Calculated results with some random noise added

wurtzite gallium(III) nitride, substitutional P impurity at the N site neighboring a substitutional Fe impurity at the Ga site (P_{N}–Fe_{Ga}) / approximate HSE / pairing energy (isolated defects minus complex) for Fe_{Ga}′ + P_{N}^× ⇌ (Fe_{Ga}-P_{N})′ 0.14 eV
HfO2 (space group Pca21), Al migration by the vacancy mechanism, polar orthorhombic, on Hf's site, paired with a vacancy of Hf, charge -5 / approximate r²SCAN (remark: The guest and the vacancy have formal charges of one sign, so they may repel, and be kept together only by the definition) / energy barrier for migration along [0 0 1] 2.52 eV
2H-aluminum nitride, H interstitial neighboring a substitutional Zr impurity at the Al site (H_{i}–Zr_{Al}) / approximate HSE / pairing energy (isolated defects minus complex) for Zr_{Al}^• + H_{i}^• ⇌ (Zr_{Al}-H_{i})^•• -0.41 eV
sapphire (aluminium oxide), Al vacancy neighboring a substitutional Ge impurity at the Al site (V_{Al}–Ge_{Al}) / approximate HSE (remark: Ge_Al–v_Al can rearrange into a lower defect; v_Al can rearrange into a lower defect) / pairing energy (isolated defects minus complex) for Ge_{Al}^• + V_{Al}′ ⇌ (Ge_{Al}-V_{Al})^× 1.02 eV
4H-SiC (space group P63mc), S on C's site next to interstitial C / approximate HSE (remark: S_C–C_i(0) has rearranged away from the named sites) / (0/+1) defect level above the top of the valence band 0.86 eV
β-silicon nitride, substitutional C impurity at the Si site neighboring a substitutional B impurity at the Si site (C_{Si}–B_{Si}) / approximate HSE / pairing energy (isolated defects minus complex) for neutral defects 0.7 eV